Estimated by a model fitted to DFT

At the ML-r²SCAN+rVV10 level, I4/mcm Ta5Si3(110) on F-43m AlSb(110) (remark: this method failed a lab check: work of separation) shows a work of interfacial separation of 2.4 J/m2.
At the ML-r²SCAN+rVV10 level, P-6m2 WC(10-10) on Fd-3m Ti2C(100) shows a work of interfacial separation of 4.28 J/m2.
According to ML-r²SCAN+rVV10, C2/m Pt3Si(10-1) on P21/c LaTaO4(001) (remark: this method failed a lab check: work of separation) has a work of interfacial separation of 1.64 J/m2.
At the ML-r²SCAN+rVV10 level, the Be(0001)/C40-type TaSi₂(101̄1) interface (remark: this method has passed no lab check, and failed one on pairs that react) shows a work of separation (WoS) of 3.06 J/m2.
At the ML-r²SCAN+rVV10 level, Ce(111) on WSi2(101) (molybdenum disilicide structure) (remark: this method has passed no lab check, and failed one on pairs that react) shows a work of separation (WoS) of 3.25 J/m2.
According to ML-r²SCAN+rVV10, Pnnm In4Te3(010) on Fm-3m PbSe(100) has a work of interfacial separation of 0.25 J/m2.
According to ML-r²SCAN+rVV10, I4/mmm TaNi₂(110) grown on R3̄ SbI₃(0001) (remark: this method failed a lab check: work of separation) has a work of interfacial separation of 1.01 J/m2.
At the ML-r²SCAN+rVV10 level, Fm-3m Al(100) on Pnma PtSi(101) shows a work of interfacial separation of 2.58 J/m2.
According to ML-r²SCAN+rVV10, P4/nmm InBi(102) on Pnma SrZnO2(100) (remark: this method failed a lab check: work of separation) has a work of interfacial separation of 0.77 J/m2.
At the ML-r²SCAN+rVV10 level, Cmcm NiB(110) grown on I4/mmm In(101) shows a work of interfacial separation of 2.42 J/m2.
At the ML-r²SCAN+rVV10 level, the Ru(0001)/rock salt-type VN(001) interface (remark: this method has passed no lab check, and failed one on pairs that react) shows a work of separation (WoS) of 2.86 J/m2.
At the ML-r²SCAN+rVV10 level, Pnma PdSi(111) on Pm-3m ScPt3(110) shows a work of interfacial separation of 4.22 J/m2.
At the ML-r²SCAN+rVV10 level, Fddd TiSi₂(010) grown on P6₃/mmc Ta₂AlC(0001) shows a work of interfacial separation of 4.43 J/m2.
At the ML-r²SCAN+rVV10 level, Pm-3m TmIn3(111) on Cmcm Hf3AlN(001) shows a work of interfacial separation of 2.57 J/m2.
At the ML-r²SCAN+rVV10 level, Fm-3m HgF2(111) on R-3m RbHoO2(10-14) shows a work of interfacial separation of 1.21 J/m2.
According to ML-r²SCAN+rVV10, Pnma Cr₃C₂(001) grown on P4/nmm BiOBr(001) (remark: this method failed a lab check: work of separation) has a work of interfacial separation of 0.84 J/m2.